Values estimated by a neural network.

Within ML-r2SCAN meta-GGA, cubic Ca3Ga2Si2Pt4 (I-43m, cubic) is found to have an ε″ (interband, 0.5 eV) of 42.5.
LaSiRu (P4/nmm) was studied in ML-r2SCAN meta-GGA, where its ε″ (interband, 0.5 eV) equals 23.7.